Values estimated by a neural network for real and hypothetical materials (not calculations).

We ran ML-r2SCAN meta-GGA on CaTaO3 (Pnma) and found that its reflectivity for light of wavelength 450 nm is 6.4 %.
When Hf2ZrSi3Te3 (P4/nmm, no. 129) is calculated with ML-r2SCAN+rVV10, the reflectivity for light of wavelength 450 nm is 42.4 %.
We ran ML-r2SCAN meta-GGA on Ti4CaBi3O12 (Im-3m, no. 229) and found that its reflectivity for light of wavelength 450 nm is 18.8 %.
When NiIrZn2 (I4/mmm, no. 139) is calculated with ML-r2SCAN meta-GGA, the reflectivity for light of wavelength 450 nm is 53.5 %.
When Sr8Al12Zn3GaIr16 (R3m) is calculated with ML-r2SCAN meta-GGA, the reflectivity for light of wavelength 450 nm is 52.5 %.
We ran ML-r2SCAN meta-GGA on Hf9Zr3C4N8 (P-31m, no. 162) and found that its reflectivity for light of wavelength 450 nm is 26.9 %.
We ran ML-r2SCAN meta-GGA on Zr2Cr (C222, no. 21) and found that its reflectivity for light of wavelength 450 nm is 53.9 %.
When YCoGe2 (Cmcm, no. 63) is calculated with ML-r2SCAN meta-GGA, the reflectivity for light of wavelength 450 nm is 40.9 %.